Properties predicted by machine learning for materials that may not exist (not first-principles results):

We ran ML-r2SCAN+rVV10 with HSE06 band edges on ML MoSSe (S side down) supported on ZrC(100) (remark: this method failed a lab check) and found that its electron barrier is 0.13 eV.
When the Ru(Se) alloy at 850 K is calculated with ML-r2SCAN, the free energy of segregation to grain boundaries is -1.19 eV.
We ran ML-r2SCAN+rVV10 on hexagonal LaGa2(0001) covered by orthorhombic antiperovskite Sr3SiO(010) (remark: this method failed a lab check) and found that its work of separation is 1.76 J/m².
When RhBr2F (Immm) is calculated with ML-r2SCAN+U+rVV10, the hole mass is 1.45 m_e.
We ran ML-r2SCAN on DyZrTe (P-3m1) and found that its resistivity at 300 K is 85 μΩ cm.
We ran ML-r2SCAN+rVV10 on LiKO (P63mc) and found that its hole mass is 4.3 m_e.
We ran ML-r2SCAN+rVV10 on hexagonal ZrNi3(10-10) covered by antifluorite Li2O(111) (remark: this method failed a lab check) and found that its work of separation is 1.57 J/m².
When a pair of Al_Y and Y_Al antisite defects in YAlO3 (P63cm) (charge: 0) is calculated with ML-r2SCAN, the energy to exchange two nearby atoms is 2.20 eV.
We ran ML-r2SCAN on the LiRaPo2 (001) surface (P4/nmm) and found that its surface energy is 0.27 J/m².
When defect chalcopyrite ZnAl2Te4(100)/hexagonal MoTe2(0001) is calculated with ML-r2SCAN+rVV10 with HSE06 band edges, the valence offset (film less substrate) is -1.15 eV.
We ran ML-r2SCAN+U on Ag3V4O12 (C2) and found that its shear modulus is 16.4 GPa.
When the largely disordered Zn3Ir/HfO2 interface, with 4.5 interfacial O atoms per nm² is calculated with ML-r2SCAN (remark: a learned potential made the glass; this method failed a lab check), the effective work function is 4.70 eV.
When CuK2Te (R-3m) is calculated with ML-r2SCAN+rVV10, the bulk modulus is 13.6 GPa.
When ordered HfPtIn0.5Al0.5 (I-42d) is calculated with ML-r2SCAN (remark: without LO-TO splitting), the top optical phonon is 285 cm⁻¹.
When the KNaLiAs (10-11) surface (P-3m1) is calculated with ML-r2SCAN, the surface energy is 0.34 J/m².
We ran an ML model of a dielectric-dependent hybrid+SOC on the LaScO3–BiGa0.75In0.25O3 heterointerface, (001) orientation, at the in-plane lattice constant of GdScO3 (remark: this method failed a lab check) and found that its hole barrier from the first layer into the second is -0.90 eV.
When Ca8Ni2Zn (Cm) is calculated with ML-r2SCAN, the predicted band gap is 0.00 eV.
We ran ML-r2SCAN on a V_{Zn}^0 center in La8RhZn2 (C2/m) (Zn-rich) and found that its defect formation energy is 1.13 eV.
We ran ML-r2SCAN on the TaB2/GaN(000-1) interface and found that its interface energy is 0.08 J/m².
When NiHfS3 (P21/m) is calculated with ML-HSE06 with spin-orbit coupling where it matters, over all directions, the mean electron mass is 0.82 electron masses.
When melt-quenched amorphous silicon titanium phosphorus oxide (Ti/(Si+Ti+P) = 0.13, P/(Si+Ti+P) = 0.12) is calculated with ML-r2SCAN+rVV10 (remark: a learned potential made the glass), the Young's modulus is 62 GPa.
We ran ML-r2SCAN on Y6U2CuO15 (C2) and found that its predicted band gap is 0.53 eV.
We ran ML-r2SCAN on MgZnSiO4 (R3) and found that its shear modulus is 39.1 GPa.
When Cmmm BiTi8O7(010) on Cm InGa3N4(010) [wurtzite (11-20)] is calculated with ML-r2SCAN+rVV10 (remark: this method failed a lab check), the work of separation is 2.15 J/m².
We ran ML-r2SCAN, quasi-harmonic to first order on MgIn2P2 (P63/mmc) and found that its mean linear thermal expansion at 300 K by r2SCAN is 13.4 10⁻⁶/K.
When CaZnTeS (P3m1) is calculated with ML-r2SCAN, the predicted band gap is 2.08 eV.
We ran ML-r2SCAN+rVV10 on amorphous N49La31Ba20 oxide (remark: a learned potential made the glass) and found that its density is 5.01 g/cm³.
We ran ML-r2SCAN with HSE06 band edges on the Nb6C5/AlGaN2(0001) interface (remark: this method failed a lab check) and found that its electron barrier is 2.05 eV.
We ran ML-HSE06 on CsLiS (P63/mmc) and found that its predicted band gap is 3.50 eV.
We ran ML-HSE06 on C12H24Cl2O6S2Mo (P1) and found that its predicted band gap is 3.35 eV.
We ran ML-r2SCAN+rVV10 with HSE06 band edges on a Sb_{Sn} center in ordered Mg0.5Hg0.5SnAs2 (I-4) (in the growth that favours it most) (remark: further charges may be stable) and found that its formation energy with Fermi level in mid gap is 0.38 eV.
When Lu2CdSe4 (Pnma) is calculated with an ML model of an optimally tuned hybrid with spin-orbit coupling, the predicted band gap is 2.93 eV.